Estimated by a model fitted to DFT

α-quartz SiO2, Be-on-Si substitution in the first coordination shell of substitutional Be on the Si site / ML-HSE06 (remark: shallow levels aren't counted) / thermodynamic +1/0 level above the valence band: 0.17 eV